Surrogate-model predictions

crystal, theory, work of separation [J/m²]
tetragonal Ti5Si4(101)/tetragonal Ti4O5(001) stack, ML-r2SCAN+rVV10, 2.4
Pnma Ni2Si(001) on P63/mmc Ti3Al(0001), ML-r2SCAN+rVV10, 4.4